ML-HSE06 predicts that monoclinic NiMn<sub>2</sub>Fe<sub>2</sub>(PO<sub>4</sub>)<sub>4</sub> in #6 has an estimated smallest direct band-gap energy E<sub>g</sub>,dir of 1.98 eV.
ML-PBEsol predicts that triclinic NbNi<sub>6</sub>Se<sub>8</sub> in #1 has a spin polarization ratio at the Fermi energy (absolute value) of 1.4 %.